crystal & method & remark & density ρ [g cm⁻³] \\
\hline
amorphous Ge30Si11Se26S33 & ML-r²SCAN+rVV10 & a learned potential made the glass & 3.50 \\
amorphous Zr0.61Si0.28P0.11O1.37N0.457 & ML-r²SCAN+rVV10 & a learned potential made the glass & 4.45 \\